Task: estimate the ML-r2SCAN result for Ga9LiNa2As8P2 (space group #64).
Answer: static dielectric constant 16.9